Surrogate-model predictions (not calculations):

When C₃HO₆Nd [Pnma] is calculated with ML-r²SCAN+rVV10 (remark: 4f levels left out), the predicted a_V (lowest direct gap) is 0.77 eV.